{"compound": "Ba2IrPtAl4", "space_group": "Amm2, no. 38", "method": "ML-DFT (r2SCAN)", "rigidity modulus [GPa]": 33.4}
{"compound": "C11H6AgNO4", "space_group": "P-1, no. 2", "method": "ML-r²SCAN+rVV10", "hole eff. mass [mₑ]": 8.1}
{"compound": "Ta4Se9", "space_group": "Amm2, no. 38", "method": "ML-r²SCAN+rVV10", "remark": "without LO-TO splitting", "ω_max(Γ) [cm^-1]": 281}
{"compound": "Ti3SiC2 contact to AlGaN2(10-10)", "method": "ML-r²SCAN with HSE06 band edges", "remark": "this method failed a lab check", "electron barrier height [eV]": 1.57}
{"compound": "La3BeInS7", "space_group": "P63", "system": "Be migration by the vacancy mechanism, charge: 2, path: the easiest", "method": "ML-r²SCAN on a learned potential's paths", "migration energy [eV]": 1.46}
{"compound": "amorphous Tm0.7B0.3O1.5 on GaN", "method": "ML-r²SCAN with hybrid band edges", "remark": "a learned potential made the glass; this method failed a lab check; 4f levels left out", "conduction band offset Ec(Tm0.7B0.3O1.5) − Ec(GaN) [eV]": 2.21}
{"compound": "KTa0.5Nb0.5O3/Sr0.5Pb0.5TiO3 interface, (001) orientation, at the in-plane lattice constant of PbHfO3", "method": "an ML model of a dielectric-dependent hybrid+SOC", "remark": "this method failed a lab check", "valence band offset Ev(KTa0.5Nb0.5O3) − Ev(Sr0.5Pb0.5TiO3) [eV]": -0.58}
{"compound": "Ca3Mg2Cr7", "space_group": "P4/mbm, no. 127", "method": "ML-DFT (r2SCAN)", "bulk elastic modulus [GPa]": 44.3}